Within ML-r2SCAN, a dilute Te impurity in Zr (space group P6_3/mmc) is found to have a solution enthalpy referenced to the pure solute element of -1.09 eV.
a Ca1 Mg2 Si2(103) slab (space group P4/mmm) was studied in ML-r2SCAN+D4, where its electron work function equals 3.76 eV.
Co1 Mo3 Pt3 Se16 V1 (space group Cm) was studied in ML-HSE06, where its estimated band gap E_g equals 0.60 eV.
Within an ML model of a dielectric-dependent hybrid + spin-orbit coupling, the β-Al0.75In0.5Ga0.75O3/β-Al1.5In0.25Ga0.25O3 heterojunction, coherently strained to (−201)-oriented β-In0.25Ga1.75O3 (remark: this method failed a lab check) is found to have a conduction band step from β-Al0.75In0.5Ga0.75O3 to β-Al1.5In0.25Ga0.25O3 of 0.69 eV.
ZnInAsTe (space group R3m) was studied in ML-r2SCAN+rVV10, where its electron effective mass m* equals 0.065 mₑ.
Y2C/BP(110) was studied in ML-r2SCAN, where its interface energy E_int equals -0.31 J/m^2.
Within ML-r2SCAN, Ga3 Zn4 (space group Amm2) is found to have a formation energy from the elements of 0.09 eV atom⁻¹.
Within ML-HSE06 + spin-orbit coupling, the In0.8125Al0.1875As0.3125P0.6875/In0.8125Al0.1875As0.875P0.125 heterojunction, coherently strained to (001)-oriented In0.375Ga0.625As (remark: this method failed a lab check) is found to have a valence band step from In0.8125Al0.1875As0.875P0.125 to In0.8125Al0.1875As0.3125P0.6875 of -0.33 eV.
Within ML-r2SCAN, amorphous Mg71Ge12Ta12In5 oxide (remark: a learned potential made the glass) is found to have a low-frequency dielectric constant of 12.1.
amorphous Si52N48 at 2.607 g/cm³ was studied in ML-r2SCAN+rVV10 (remark: a learned potential made the glass), where its Young's modulus E equals 194 GPa.
Within ML-DD-RSH-CAM, Si on the Sn site (Si(Sn)) in benitoite-type BaSnSi3O9 (remark: further charges may be stable) is found to have an E(+/0) - E_VBM of 2.06 eV.
an orthorhombic GeS(100)/rhombohedral MgAl2Se4(0001) junction was studied in ML-r2SCAN+rVV10 with HSE06 band edges, where its valence band step from MgAl2Se4 to GeS equals 0.31 eV.
Within ML-r2SCAN, the (110) surface of LiCeB10 (space group Imm2) is found to have an electron work function of 3.67 eV.
Within ML-r2SCAN with HSE06 band edges, Sb incorporated on the Te sublattice (Sb(Te)) in Ba1 Ge1 O6 Te1 (space group P312) (remark: further charges may be stable) is found to have an E(+/0) - E_VBM of 0.78 eV.
Within ML-r2SCAN on a learned potential's paths, Au vacancy (V(Au)) diffusion in Au1 Li1 Te1 (space group Fm-3m) (path: the easiest) is found to have a diffusion energy barrier of 0.28 eV.
the Ba0.5Sr0.5Hf0.5Sn0.5O3/Ba0.5Pb0.5TiO3 heterojunction, coherently strained to (001)-oriented LaGa0.25Sc0.75O3 was studied in an ML model of a dielectric-dependent hybrid + spin-orbit coupling (remark: this method failed a lab check), where its conduction band step from Ba0.5Sr0.5Hf0.5Sn0.5O3 to Ba0.5Pb0.5TiO3 equals -2.78 eV.
Within ML-r2SCAN with HSE06 band edges, Ta incorporated on the Bi sublattice (Ta(Bi)) in Bi2 Ge2 O7 (space group Fd-3m) (at the defect's most favorable μ limit) (remark: further charges may be stable) is found to have a defect formation energy with E_F halfway between the VBM and CBM of 1.07 eV.
Within ML-r2SCAN+rVV10, a-SiBaAlOxNy (Si:Ba:Al = 88:9:3, O:N = 58:42) (remark: a learned potential made the glass) is found to have a mass per unit volume of 2.99 g cm⁻³.
SrPd3As2 (space group C2/m) was studied in ML-r2SCAN, where its bulk modulus B equals 101 GPa.
Within ML-r2SCAN, a Ca4 O12 Pt3 Y1(10-11) slab (space group R32) is found to have a surface energy γ of 1.19 J/m^2.
a-Si0.74Zr0.14W0.12O2.12 was studied in ML-r2SCAN+rVV10 (remark: a learned potential made the glass), where its formation energy per atom (E_form) equals -2.92 eV atom⁻¹.
Within ML-r2SCAN+rVV10, Al4 In1 Ir2 Rh1 (space group P-3m1) is found to have a shear modulus of 68 GPa.
amorphous Ge66Se34 was studied in ML-r2SCAN with HSE06's shift (remark: a learned potential made the glass; this method failed a lab check), where its estimated Tauc optical gap equals 0.53 eV.
Within ML-r2SCAN, Cr2 K10 Mo2 O21 W2 (space group Pnma) (remark: without LO-TO splitting) is found to have a maximum zone-center phonon frequency (no LO-TO splitting) of 971 cm⁻¹.